# Approximate values from a learned model for real and hypothetical materials (not first-principles results)

[ML-DFT-r2SCAN] SnCu2 (Cmcm, orthorhombic): ε_2^inter(1.5 eV) = 27.9
[ML-DFT-r2SCAN] AlTc2IrBa (P4/mmm, tetragonal): DOS at the Fermi level = 0.73 per eV per atom
[ML-DFT-HSE06] MgZnCaF6 (P-31c): reflectance in the transparent region below the gap = 0.0307
[ML-DFT-r2SCAN] Pd3Ag4Y10 (R-3, rhombohedral): Fermi-level density of states g(E_F) in the presence of SOC = 0.84 per eV per atom